Surrogate-model predictions:

We ran ML-r2SCAN meta-GGA on amorphous Si48Al38Ti14 oxide (remark: a learned potential made the glass) and found that its ΔE$_f$ is -3.0 eV atom⁻¹.